Machine-learning estimates, not calculations

silicon, defect pair of vanadium in an interstitial position and a N substitutional | surrogate HSE06 hybrid DFT | binding energy of the complex (N_Si[−] + vanadium_i[+] → (N_Si–vanadium_i)[0], isolated defects minus complex) 2.27 eV